Machine-learning estimates, not calculations

1. Pt (111)/MgTiO₃ (101̄4) (ilmenite structure) stack: ML-r2SCAN+rVV10 (remark: this method failed a lab check: a work of adhesion's change between two substrates) work of separation 1.08 J m⁻²
2. CuPd (110)/Mo-terminated Mo₃Si (001) (A15 structure) stack: ML-r2SCAN+rVV10 (remark: this method has passed no lab check, and failed one on pairs that react) work of separation 3.68 J m⁻²
3. TlF (100) [Pbcm] grown on Ba₄As₂O (001) [I4/mmm]: ML-r2SCAN+rVV10 work of separation 0.46 J m⁻²
4. P-3m1 SnS2(0001) on R-3m BaGeF6(11-20): ML-r2SCAN+rVV10 work of separation 0.2 J m⁻²